# ML estimates for known or invented materials

ML-r²SCAN run on rhombohedral (CO2)3(Br2) (R-3c), (02-21) face finished: ionization potential (IP) = 7.16 eV
ML-DD-RSH-CAM run on orthorhombic KNaNbOF5 (Pna2_1), V_{F} defect (remark: further charges may be stable) finished: transition level ε(0/-1) measured from the VBM = 8.98 eV
ML-r²SCAN run on amorphous Sb67As28Ni5 (remark: a learned potential made the glass) finished: static relative permittivity = 35.1
ML-r2SCAN with hybrid band edges run on amorphous Al0.7Si0.3O0.66N0.66 on monolayer MoS2 (remark: a learned potential made the glass; this method failed a lab check) finished: electron injection barrier = 1.95 eV
ML-r²SCAN run on amorphous La58N32Co10 (ρ = 2.474 g/cm³) (remark: a learned potential made the glass) finished: static relative permittivity = 19.5
ML-r2SCAN+rVV10 run on tetragonal Ra4SbSe2Br (I4/mmm) finished: hole effective mass = 0.57 mₑ
ML-r2SCAN with hybrid band edges run on film of Ga0.8Al0.2O1.5 on InGaAs2 (remark: a learned potential made the glass; this method failed a lab check) finished: electron injection barrier = 1.03 eV
ML-r2SCAN+rVV10 run on amorphous In2O3-SnO2-WO3 (33.3 mol% In2O3 and 8 mol% WO3, balance SnO2) (remark: a learned potential made the glass) finished: Young's modulus = 112 GPa